Surrogate-model predictions

crystal; functional; work of separation [J/m²]
CsCl-type YAg(111)/CsCl-type TiRe(111); surrogate r2SCAN+rVV10; 3.52